Machine-learning estimates, not calculations

Calculations on the complex formed by a Hf vacancy and a Hf vacancy (V_Hf–V_Hf) in ferroelectric orthorhombic HfO₂ with ML-predicted HSE06 (remark: shallow levels aren't counted) yield a (2-/4-) CTL above the VBM of 2.13 eV.